Estimates for ideal, clean interfaces

{"compound": "Aea2 Si2CN4(100) on P42/mnm MgF2(100)", "method": "estimated r²SCAN+rVV10", "interfacial work of separation [J m-2]": 1.41}
{"compound": "pyrite-type RuSe2 (100) covered by half-Heusler LiAlSi (100)", "method": "estimated r²SCAN+rVV10", "interfacial work of separation [J m-2]": 2.07}
{"compound": "tetragonal Ti4O5 (001) covered by L21 Co2MnAl (100)", "method": "estimated r²SCAN+rVV10", "interfacial work of separation [J m-2]": 2.85}
{"compound": "P4/mbm Nb3Si2(100) on C2/c Nb2O5(001)", "method": "estimated r²SCAN+rVV10", "remark": "this method failed a lab check: work of separation", "interfacial work of separation [J m-2]": 2.32}